Ti(0001) on TiO2(101) (rutile structure); ML-r²SCAN+rVV10 with HSE06 band edges; electron barrier 0.4 eV
Gd2CCl2 (0001) surface in R-3m; ML-r²SCAN+rVV10; ionization energy 5.9 eV
non-crystalline Zn0.37Sn0.34Ga0.23In0.06O1.485; ML-r²SCAN+rVV10 (remark: a learned potential made the glass); density 6.1 g/cm³
Na2PuSe2S in C2/m; ML-HSEsol; formation energy -1.5 eV per atom
amorphous SiO2/HfO2 with an oxide layer of 50% Sn and 50% Ho, at 10.9×10¹⁴ cations/cm²; ML-r²SCAN (remark: a learned potential made the glass; this method failed a lab check; the HfO2 is largely crystalline); threshold shift -0.18 V
largely disordered Ir3Ni on amorphous HfO2 with 4.5 O/nm² between them; ML-r²SCAN (remark: a learned potential made the glass; this method failed a lab check); effective work function 5.4 eV
VPd3 in P-6m2, V/Pd site exchange, charge: 0; ML-r²SCAN; energy to exchange two nearby atoms 0.6 eV
Ti5GeN4 (0001) surface in P63/mmc; ML-r²SCAN; surface energy 2.3 J/m²
AlHf2O3 in Cmmm; ML-HSE06; estimated band gap 0.0 eV
Zn2BeN2 in P63/mmc; ML-r²SCAN; estimated band gap 0.5 eV
Zn8Te7S in C2; ML-HSE06; estimated band gap 2.2 eV
Ca2MnO3 in Pbcn; ML-r²SCAN+U (remark: without LO-TO splitting); highest zone-center phonon 554 cm⁻¹
Rb3KOs2O8 (10-10) surface in P-3m1; ML-r²SCAN; surface energy 0.3 J/m²
NaSn2Sb2 in R3m, Sb/Na site exchange, charge: 0; ML-r²SCAN+rVV10; energy to exchange two nearby atoms 1.0 eV
Bi3SbTe6 in Cm; ML-r²SCAN; electron effective mass 0.19 electron masses
Cu2ZnSnSe2S2 in Fmm2, (100) surface, from the bulk band edges; ML-r²SCAN+rVV10; ionization energy 5.4 eV
SrRhGa11 (001) surface in C2/m; ML-r²SCAN; surface energy 0.6 J/m²
La2SnO in P21/c; ML-HSE06; estimated band gap 0.1 eV
Mg6AsP3 in Ia-3; ML-r²SCAN+rVV10; bulk modulus 60 GPa
Re(0001) on RhSi(110) (FeSi structure); ML-r²SCAN+rVV10 (remark: this method failed a lab check); work of separation 4.0 J/m²
Ce2Co4Mg2Al (11-23) surface in R3m; ML-r²SCAN; work function 3.3 eV
Hf6Ti2C6N in Fm-3m; ML-r²SCAN; formation energy -1.2 eV per atom
Ga6Mg23P in Fm-3m; ML-r²SCAN; phonon-limited resistivity at 300 K 32 μΩ cm
non-crystalline Ge30Sb21Se31Te18; ML-r²SCAN+D3 (remark: a learned potential made the glass); formation energy 0.0 eV/atom